Ba3Cu2Zn2P4 (P1), at 300 K by ML-r²SCAN → heat-capacity-weighted anharmonic linewidth-to-frequency ratio in percent 2.46